ML estimates for possibly hypothetical materials (not simulated directly)

formula	space group	method	real part of the relative permittivity at 633 nm
orthorhombic Sb2Te3	Ibam	ML-r2SCAN meta-GGA	-13.9